Cs5SbO5 (Pna21) by ML-r2SCANh → static dielectric constant ε_0 10
AlSb(110) [F-43m]/Y2MoO6(110) [C2/c] junction by ML-r2SCAN+rVV10 (remark: this method failed a lab check) → work of interfacial separation 0.9 J m-2